Surrogate-model predictions

ML-estimated HSE06 gives a vacancy–O defect pair (V(Hf)–Oᵢ) in ferroelectric orthorhombic HfO₂ a binding energy (positive if they attract) (v_Hf(-2) + O_i(0) → v_Hf–O_i(-2)) of 1.95 eV.

ML-HSE06 predicts that a N–Mn defect pair (N(Ge)–Mnᵢ) in Ge-I has a binding energy (positive if they attract) (between neutral defects) of 2.06 eV.

ML-HSE06 gives O on C's site next to Zn on Si's site in 4H-SiC in P63mc a binding energy (positive if they attract) (O_C(+2) + Zn_Si(-1) → O_C–Zn_Si(+1)) of 2.32 eV.

ML-estimated HSE06 gives a Sb–H defect pair (Sb(Ga)–Hᵢ) in zinc-blende GaAs in F4̄3m a binding energy (positive if they attract) (between neutral defects) of 2.03 eV.

ML-predicted HSE06 gives an Al–La defect pair (AlIn–LaIn) in bixbyite In₂O₃ a binding energy (positive if they attract) (Fermi level at mid-gap) of 0.16 eV.

estimated HSE06 predicts that an O–Se defect pair (ON–SeN) in wurtzite GaN in P6₃mc has a binding energy (positive if they attract) (Fermi level at the valence band's top) of -0.39 eV.

ML-estimated HSE06 gives a vacancy of C next to interstitial Na in C in Fd-3m a binding energy (positive if they attract) (between neutral defects) of 7.33 eV.

estimated HSE06 predicts that a Ba–Sr defect pair (BaZr–SrZr) in monoclinic ZrO₂ has a binding energy (positive if they attract) (Fermi level at the host's own trapped hole's level) of 0.5 eV.

ML-predicted HSE06 gives a Mg–Si defect pair (MgAl–SiN) in wurtzite AlN a binding energy (positive if they attract) (Mg_Al(-1) + Si_N(+1) → Mg_Al–Si_N(0)) of 0.71 eV.

surrogate HSE06 gives As on Al's site next to interstitial Cl in α-Al2O3 in R-3c a binding energy (positive if they attract) (As_Al(+1) + Cl_i(0) → As_Al–Cl_i(+1)) of 1.32 eV.

ML-estimated HSE06 gives a N–S defect pair (NB–SN) in hexagonal BN a binding energy (positive if they attract) (N_B(0) + S_N(+1) → N_B–S_N(+1)) of 1.46 eV.

surrogate HSE06 predicts that a Cu–Ti defect pair (CuY–TiY) in cubic Y₂O₃ has a binding energy (positive if they attract) (Cu_Y(+1) + Ti_Y(+1) → Cu_Y–Ti_Y(+2)) of 0.41 eV.